Surrogate-model predictions for real and hypothetical materials (not calculations).

Calculations on Ho6As5Br (P-3) with ML-PBEsol yield a bulk modulus of 78 GPa.
Calculations on an amorphous SiO2/HfO2 stack with an oxide layer whose cations are 50% yttrium and 50% zirconium with ML-r2SCAN (remark: a learned potential made the glass; this method failed a lab check; the HfO2 is largely crystalline) yield a threshold shift of -0.230 V.
Calculations on ZrTi6V2 (P4/nmm, tetragonal) with ML-r2SCAN yield a formation energy of 0.06 eV/atom.
Calculations on InSbTe2 (R-3m, rhombohedral) with ML-HSE06 yield a predicted band gap of 0.00 eV.
With ML-HSE06, we obtain for Cs2LiNbSe4 (Fddd, orthorhombic) a predicted band gap of 2.77 eV.
Calculations on C on Sb's site in Al2SbAs (P-4m2) (in the growth that favours it most) with ML-r2SCAN+rVV10 with HSE06 band edges (remark: further charges may be stable) yield a formation energy with Fermi level in mid gap of 1.13 eV.
With ML-r2SCAN, we obtain for As in the Ni matrix (T = 400 K) a free energy of segregation to grain boundaries of -0.67 eV.
Calculations on a Ge1−xSnx (x = 0.125)/MgS heterostructure grown on Ge(110) with ML-HSE06 with spin–orbit coupling (remark: this method failed a lab check) yield an electron barrier from the first layer into the second of 0.74 eV.
With ML-r2SCAN with HSE06 band edges, we obtain for an O vacancy defect in MgInGeIr2O9 (P42_12, tetragonal) (in the growth that favours it most) (remark: further charges may be stable) a formation energy with Fermi level in mid gap of 1.68 eV.
With ML-DD-RSH-CAM with spin-orbit coupling, we obtain for C16H26Cu2N4O12 (P-1, triclinic) a predicted band gap of 6.03 eV.
With ML-r2SCAN, we obtain for La2Pd6BAs (R-3m, rhombohedral) a predicted band gap of 0.00 eV.
Calculations on the TiN(100) (Fm-3m)/Ni3C(01-12) (R-3c) interface with ML-r2SCAN+rVV10 (remark: this method failed a lab check) yield a work of separation of 2.91 J/m².
With ML-r2SCAN, we obtain for the (100) surface of LaScC2 (P21/m) a surface energy of 0.99 J/m2.
Calculations on GaLa2O3 (Immm, orthorhombic) with ML-PBEsol yield a formation energy of -2.73 eV/atom.
With ML-r2SCAN, we obtain for the Ti3Nb3Ga8CuGe3(01-12) surface (R3m, rhombohedral) a work function of 4.33 eV.
Calculations on K2MgBe2Se4 (R3, rhombohedral) with ML-r2SCAN (remark: without LO-TO splitting) yield a highest zone-center phonon frequency of 564 cm-1.